Approximate values from a learned model for materials that may not exist (not first-principles results)

Task: estimate the ML-r2SCAN result for CaGa2As2O7 (space group R32).
Answer: maximum longitudinal piezoelectric voltage coefficient g33* 10 mV m/N

Q: What does ML-r2SCAN+rVV10 and HSE06 give for AgVAs2Se6 (space group P1)?
A: The maximum longitudinal piezoelectric voltage coefficient g33* is 86 mV m/N.

Task: estimate the ML-r2SCAN+U and HSE06 result for Ru2CrGaO6 (space group P1).
Answer: maximum longitudinal piezoelectric voltage coefficient g33* 39 mV m/N

Task: estimate the ML-r2SCAN result for Zn3InAlO6 (space group R3m).
Answer: maximum longitudinal piezoelectric voltage coefficient g33* 21 mV m/N

Q: What does ML-r2SCAN give for triclinic Lu3Al5O12 (lutetium aluminium garnet) (space group P1, #1)?
A: The maximum longitudinal piezoelectric voltage coefficient g33* is 14 mV m/N.

Task: estimate the ML-r2SCAN result for orthorhombic Nb1 O7 Y3 (space group C222_1, #20).
Answer: maximum longitudinal piezoelectric voltage coefficient g33* 5 mV m/N

Task: estimate the ML-r2SCAN result for triclinic As25 Ga25 Sb1 Tl1 (space group P1, #1).
Answer: maximum longitudinal piezoelectric voltage coefficient g33* 21 mV m/N

Q: What does ML-r2SCAN+U and HSE06 give for Ni2Te3O8 (space group P63mc)?
A: The maximum longitudinal piezoelectric voltage coefficient g33* is 164 mV m/N.

Task: estimate the ML-r2SCAN+rVV10 and r2SCAN result for rhombohedral As16 In6 Si3 Sr2 Zn7 (space group R3m, #160).
Answer: maximum longitudinal piezoelectric voltage coefficient g33* 24 mV m/N

Task: estimate the ML-r2SCAN result for Zn4P6N12Se (space group I-43m).
Answer: maximum longitudinal piezoelectric voltage coefficient g33* 8 mV m/N

Q: What does ML-r2SCAN and HSE06 give for hexagonal Dy3 Ga1 O7 Pd1 (space group P6_3, #173)?
A: The maximum longitudinal piezoelectric voltage coefficient g33* is 44 mV m/N.

Q: What does ML-r2SCAN give for orthorhombic Cs1 O5 Te1 V1 (space group Pca2_1, #29)?
A: The maximum longitudinal piezoelectric voltage coefficient g33* is 165 mV m/N.

Q: What does ML-r2SCAN give for orthorhombic B3 Ba3 Cl1 Ni2 O9 (space group C222_1, #20)?
A: The maximum longitudinal piezoelectric voltage coefficient g33* is 12 mV m/N.

Task: estimate the ML-r2SCAN result for Zn5Ga2S8 (space group I-4m2).
Answer: maximum longitudinal piezoelectric voltage coefficient g33* 9 mV m/N

Task: estimate the ML-r2SCAN+rVV10 and r2SCAN result for orthorhombic S3 Te1 Zn4 (space group Pmm2, #25).
Answer: maximum longitudinal piezoelectric voltage coefficient g33* 10 mV m/N

Q: What does ML-r2SCAN+rVV10 and r2SCAN give for CaIn2TeS3 (space group P1)?
A: The maximum longitudinal piezoelectric voltage coefficient g33* is 194 mV m/N.